Approximate values: calculated results with some random noise added.

The solute-vacancy binding energy (positive = attractive) that approximate r2SCAN assigns to Al migration by the vacancy mechanism in Ru (P63/mmc, hcp, on Ru's site, paired with a vacancy of Ru) is about 0.3 eV.
The predicted band offset VBM(In2Se3-tet) − VBM(YOI) for the 2D heterostructure YOI/In2Se3-tet (remark: this method failed a lab check: barrier for holes), using approximate r²SCAN+rVV10 with HSE06 band edges, is 1.00 eV.
Note on interstitial B in the amorphous film of an a-Ti0.50(Si,Ge)0.50/Si0.5Ge0.5 contact (site 2, 3 Ti, 2 Ge and 4 Si neighbors, sample 16): electron Schottky barrier shift Δφ_Bn with approximate HSE06+SOC is -0.2 eV.
Density functional theory with approximate HSE06 puts the E_m (3D) for aluminum hopping between interstitial positions in α-quartz germanium dioxide (#152, singly positive) at 2.2 eV.
Using approximate HSE06+SOC, we find that the band offset VBM(In0.6875Al0.3125As0.5625Sb0.4375) − VBM(In0.4375Al0.5625As0.5625Sb0.4375) for the In0.6875Al0.3125As0.5625Sb0.4375–In0.4375Al0.5625As0.5625Sb0.4375 heterointerface, pseudomorphic on InAs(001) is about 0.13 eV.
Evaluating the (+/0) CTL above the VBM for B on Si's site next to Ti on Hf's site in HfSiO4 (I41/amd) (remark: the host may rearrange around B_Si–Ti_Hf(+1)) with approximate PBE0 gives 1.20 eV.
According to approximate r2SCAN, the upper limit on E_mig for 3D diffusion for Pt migration by the interstitial mechanism in BeO (P63mc, wurtzite, charge 0) equals 1.3 eV.
Evaluating the complex binding energy for Fermi energy at the conduction band edge (positive if bound) for carbon on the oxygen site next to molybdenum on the indium site in cubic indium oxide (remark: a level of C_O–Mo_In may be missing) with approximate HSE06 gives 1.83 eV.
For a system consisting of fluorine on the oxygen site next to a hydrogen interstitial in alpha-tin monoxide (#129), the approximate r2SCAN (2+/0) CTL above the VBM is 0.51 eV.
Approximate r2SCAN predicts the segregation energy at the most favorable site for Tl in W at 900 K to be about -2.2 eV.
